Calculated results with some random noise added

{"compound": "monoclinic HfO2", "space_group": "P21/c", "system": "W on Hf's site next to Zr on Hf's site", "method": "approximate HSE", "remark": "some electrons of W_Hf–Zr_Hf(-3) may be the host's own", "trap level Et − Ev (−/3−) [eV]": 5.5}